| formula | space group | system | method | remark | (+1/0) level relative to the valence band maximum [eV] |
|---|---|---|---|---|---|
| C₁₁H₈O₃ | P-1, triclinic | missing hydrogen atom | ML-DFT-HSE06 | further charges may be stable | 1.29 |
| PS | Pbcn, orthorhombic | substitutional chlorine on the sulfur site | ML-r2SCAN+rVV10 with HSE06 band edges | further charges may be stable | 0.99 |
| Br₂SrSiTe₄ | I-42m, tetragonal | strontium antisite on the bromine site | ML-DFT-HSE06 | further charges may be stable | 1.02 |
| Ba₅Nb₂O₉(O₂) | C2/c, monoclinic | substitutional tungsten on the niobium site | ML-DFT-HSE06 | further charges may be stable | 3.28 |
| Ca₄GeP₄ | P4₂/nmc, tetragonal | interstitial hydrogen | ML-DFT-HSE06 | further charges may be stable | 0.77 |
| PdP₂ | P4₃2₁2, tetragonal | missing palladium atom | ML-r2SCAN with HSE06 band edges | further charges may be stable | 0.19 |
| AlIn3Ga28As24N8 | Cm | As on Ga's site | ML-DFT-HSE06 | further charges may be stable | 0.78 |
| ordered Ta₀.₅Nb₀.₅Cu₃S₄ | P2₁, monoclinic | missing niobium atom | ML-r2SCAN+rVV10 with HSE06 band edges | further charges may be stable | 0.49 |
| YBiO₄ | P2/c, monoclinic | substitutional nickel on the bismuth site | ML-r2SCAN with HSE06 band edges | further charges may be stable | 1.28 |
| Ca₂CeThAs₄ | P2/m, monoclinic | missing arsenic atom | ML-DFT-HSE06 | further charges may be stable | 0.82 |
| Ba2MgBiSb | Cmc21 | La on Ba's site | ML-DD-RSH-CAM | further charges may be stable | 1.24 |
| K₇RbLaSc₇O₁₆ | I2₁2₁2₁, orthorhombic | missing oxygen atom | ML-r2SCAN+rVV10 with HSE06 band edges | further charges may be stable | 3.89 |
| AgAlO₂ | R-3m, rhombohedral | substitutional strontium on the silver site | ML-DFT-HSE06 | further charges may be stable | 2.73 |
| ordered Sr₂AlSn₀.₇₅Ge₀.₂₅Sb | P2₁/m, monoclinic | antimony antisite on the germanium site | ML-DFT-HSE06 | further charges may be stable | 0.67 |
| ordered Hf₀.₂₅Zr₀.₇₅O₂ | P1, triclinic | substitutional fluorine on the oxygen site | ML-DFT-HSE06 | further charges may be stable | 5.08 |
| Sr₃SnO | Pnma, orthorhombic | substitutional nitrogen on the tin site | ML-r2SCAN+rVV10 with HSE06 band edges | further charges may be stable | 0.23 |
| CdAl₂GeP₄ | I-42m, tetragonal | missing phosphorus atom | ML-DD-RSH-CAM | further charges may be stable | 1.20 |
| Cu3V2O8 | P-1 | Mg on Cu's site | ML-DFT-HSE06 | further charges may be stable | 1.44 |
| BaHfN₂ | P4/nmm, tetragonal | barium antisite on the hafnium site | ML-r2SCAN with HSE06 band edges | further charges may be stable | 0.57 |
| CuSbS₃ | R-3, rhombohedral | native antimony interstitial | ML-r2SCAN+rVV10 with HSE06 band edges | further charges may be stable | 0.81 |
| Ca₃Ga₂Sb₄ | C2/c, monoclinic | native gallium interstitial | ML-r2SCAN with HSE06 band edges | further charges may be stable | 0.40 |
| RbAlC₆OF₆ | P-1, triclinic | missing fluorine atom | ML-DFT-HSE06 | further charges may be stable | 1.55 |
| ordered AgInSe₁.₅S₀.₅ | C2, monoclinic | substitutional phosphorus on the selenium site | ML-DFT-HSE06 | further charges may be stable | 0.01 |
| Ge₂CNOF | Pccn, orthorhombic | germanium antisite on the nitrogen site | ML-r2SCAN with HSE06 band edges | further charges may be stable | 1.25 |